Estimates, from a fitted model

For each compound: ML-estimated Debye temperature Θ_D [kelvins]; ML-estimated average atomic volume [Å³]
K2Cr3Sb3 (P-6m2): 180 26.5
Ba₂BiIrO₆: 280 15.28
Co₁₅Os₃O₁₄: 410 10.37
Cr₁₅Ir₂O₁₅: 480 10.72
ZrPNi: 450 14.12
Ba0.3Sc0.7Rh2: 260 17.07
Li5Te3: 250 23.0
ScCo2Re2C: 360 12.54
Ge₅Te₈: 150 31.5
SrGa0.5Al0.5Ge: 280 25.0
YIn₂: 230 25.2
In2BiO (I-42d): 140 22.8
Au₂EuO₂: 180 16.89
LiSnIr2: 320 14.48
Ag2NiC4N4: 200 16.76
Co₀.₇₉Cu₀.₂₁: 430 11.25
Ni₃B₁₂C: 850 7.60
TbGa1.95P0.05: 310 20.8
Pb₀.₃Sn₀.₇Se₀.₄₅Te₀.₅₅: 190 30.1
EuCuSe₂: 210 22.5
SmNi2B2N (I4/mmm): 460 11.00
Co₂SrBi₂: 160 23.0
BaZnAs: 250 27.6
V₃Re₇: 340 14.41
Mn7Si3: 510 12.14
Ca₂Ti₂Sb₂OF₂: 280 18.36
SmCuNi₄: 370 13.93
Mo₀.₄Pt₀.₆ (Fm-3m, no. 225): 360 15.02
CsAs0.98Sb0.02F4: 150 20.7
In₂SeS (P-3m1, no. 164): 190 25.6
CrBaS₂: 260 24.2
ScNi₂Si (Fm-3m, no. 225): 450 13.16